Estimated by a model fitted to DFT

ML-predicted r2SCAN+rVV10 predicts that I4/mmm WSi2(101) on Fm-3m Al(111) has a work of separation of 2.37 J/m^2.
ML-predicted r2SCAN+rVV10 predicts that C2/c SnNb2O6(100) on Cmcm Ta3N5(001) has a work of separation of 1.27 J/m^2.
ML-predicted r2SCAN+rVV10 predicts that Pbca PdSe2(001) on I-42d CuAlTe2(001) has a work of separation of 0.31 J/m^2.
ML-predicted r2SCAN+rVV10 predicts that P2/c MgWO4(010) on Pnma SrGd2O4(001) has a work of separation of 1.15 J/m^2.
ML-predicted r2SCAN+rVV10 predicts that Fm-3m Co(110) on P3_121 B2O3(01-11) (remark: this method failed a lab check: work of separation) has a work of separation of 0.53 J/m^2.
ML-predicted r2SCAN+rVV10 gives I4/mcm Zr2Si(101) on P6/mmm MgB2(0001) a work of separation of 4.74 J/m^2.
ML-predicted r2SCAN+rVV10 predicts that R-3m RbHoS2(0001) on P4_2/ncm AuBr(001) has a work of separation of 0.25 J/m^2.
ML-predicted r2SCAN+rVV10 predicts that Fm-3m TiN(100) on R-3m TlBiS2(0001) (remark: this method failed a lab check: work of separation) has a work of separation of 0.34 J/m^2.
ML-predicted r2SCAN+rVV10 predicts that Pbcn FeAl3Si2(110) on P63/mmc Lu(10-11) has a work of separation of 3.02 J/m^2.
ML-predicted r2SCAN+rVV10 predicts that F-43m GaAs(111)B on Cmce KO(111) has a work of separation of 0.87 J/m^2.
ML-predicted r2SCAN+rVV10 gives P6_3/mmc Hf(0001) on Im-3m W(100) a work of separation of 5.54 J/m^2.
ML-predicted r2SCAN+rVV10 gives Fm-3m CaF2(111) on R-3m KErS2(0001) a work of separation of 0.24 J/m^2.